Predictions of a model fitted to DFT for possibly hypothetical materials.

Crystal	Space group	Method	Longitudinal sound speed [km/s]
tetragonal Pd2CuHg2	I4/mmm	ML-DFT-r2SCAN	3.38
rhombohedral CoNbC2	R-3m	ML-DFT-r2SCAN	8.26
monoclinic Y3InTiS7	C2/c	ML-DFT-r2SCAN	4.86
hexagonal KNb6Se8	P-6	ML-DFT-r2SCAN	4.88
monoclinic Cd3In6Ge8S13O7	C2/m	ML-r2SCAN+rVV10	3.77
orthorhombic Sr2Zn5Sc5	Amm2	ML-DFT-r2SCAN	4.54
Zr2Pd2CuGaIn2	P-4m2	ML-DFT-r2SCAN	4.61
tetragonal Sr2Rh4Sb3As	P-4m2	ML-DFT-r2SCAN	4.29
cubic WAl	Pm-3m	ML-DFT-r2SCAN	5.28
tetragonal La3Mn3Fe4GeRu2W2	I4mm	ML-DFT-r2SCAN	4.16
hexagonal Ce3Ni2Ge3Au	P6_3mc	ML-DFT-r2SCAN	4.11
rhombohedral Cs6OBr4	R-3c	ML-r2SCAN+rVV10	2.41
monoclinic AlGaGe2As2Se2	C2	ML-r2SCAN+rVV10	4.01
tetragonal SiMnFeGa	P4mm	ML-DFT-r2SCAN	5.71
orthorhombic TaNb2WSe8	Imm2	ML-r2SCAN+rVV10	3.47
trigonal RbMnAs3Se6	P31c	ML-DFT-r2SCAN	2.69
orthorhombic ZnMgGa	Pnma	ML-DFT-r2SCAN	4.58
Sr2ScAlZnPt2Rh2	Imm2	ML-DFT-r2SCAN	3.94
orthorhombic YPdSc	Cmcm	ML-DFT-r2SCAN	4.42
DyScAs2	R-3m	ML-DFT-r2SCAN	5.03
hexagonal Y11Mg2In6Si2B2	P-6	ML-DFT-r2SCAN	4.65
IrMg3	Pmmn	ML-DFT-r2SCAN	4.59
tetragonal BaGe5Te6Se	P4mm	ML-r2SCAN+rVV10	3.11
SrVAlGa	R3m	ML-DFT-r2SCAN	4.82